Estimates for ideal, clean interfaces

cubic Mo(110)/cubic PtAl(111) junction by surrogate r²SCAN+rVV10 -> interface separation energy 4.11 J m-2
interface between Pt(111) and YTaO$_{4}$(010) by surrogate r²SCAN+rVV10 (remark: this method failed a lab check: a work of adhesion's change between two substrates) -> work of interfacial separation per unit area 0.87 J m-2
Pm-3m PdCu3(110) on Cmc21 MoP2(010) by surrogate r²SCAN+rVV10 -> interface separation energy 2.57 J m-2
interface between Y(0001) and TiSi(210) by surrogate r²SCAN+rVV10 (remark: this method has passed no lab check, and failed one on pairs that react) -> work of interfacial separation per unit area 2.55 J m-2